| Formula | Theory | Remark | Electron barrier from the first layer into the second [eV] |
|---|---|---|---|
| interface of LaScO₃ with SrSnO₃ grown on LaAl₀.₂₅Sc₀.₇₅O₃(001) | an ML model of a dielectric-dependent hybrid + SOC | this method failed a lab check | -2.5 |
| interface of LaSc₀.₂₅Al₀.₇₅O₃ with LaSc₀.₇₅Al₀.₂₅O₃ grown on LSAT(001) | an ML model of a dielectric-dependent hybrid + SOC | this method failed a lab check | 0.4 |
| interface of β-Al₀.₅In₀.₂₅Ga₁.₂₅O₃ with β-Ga₀.₅Al₁.₅O₃ grown on β-In₀.₂₅Ga₁.₇₅O₃(2̄01) | an ML model of a dielectric-dependent hybrid + SOC | this method failed a lab check | 0.8 |
| PbHf0.25Sn0.75O3/Sr0.5Pb0.5ZrO3 on BaHf0.75Sn0.25O3(001) | an ML model of a dielectric-dependent hybrid + SOC | this method failed a lab check | 1.2 |
| β-Al0.5Ga1.5O3/β-Al1.25In0.25Ga0.5O3 on β-Al1.25In0.5Ga0.25O3(−201) | an ML model of a dielectric-dependent hybrid + SOC | this method failed a lab check | 0.5 |
| La0.5Y0.5GaO3/NaSbO3 on La0.5Y0.5Ga0.25Sc0.75O3(001) | an ML model of a dielectric-dependent hybrid + SOC | this method failed a lab check | -3.3 |
| Sr0.5Pb0.5Sn0.75Ti0.25O3/SrHfO3 on AgNbO3(001) | an ML model of a dielectric-dependent hybrid + SOC | this method failed a lab check | 1.3 |
| K0.5Na0.5Ta0.25Nb0.75O3/NaTaO3 on SrTiO3(001) | an ML model of a dielectric-dependent hybrid + SOC | this method failed a lab check | 0.9 |